| Formula | Space group | Theory | Remark | Result |
|---|---|---|---|---|
| F-43m ZnTe(110) on Pnnm CaBr2(110) | - | ML-r2SCAN+rVV10 | this method failed a lab check | work of separation 0.25 J m⁻² |
| BiGa2O5 | P4/nmm | ML-r²SCAN | - | shear modulus 48.4 GPa |